AlHI₅ORb₂ (space group #3) by ML-r²SCAN+rVV10 => shear modulus 4.56 GPa
InRh₂Zr (space group #225) by ML-r²SCAN+rVV10 => shear modulus 44.9 GPa